Estimates for ideal, clean interfaces

YAg(100) on a K2Se3(100) substrate by estimated r2SCAN+rVV10 (remark: this method failed a lab check: work of separation) → work of separation 3.33 J m⁻²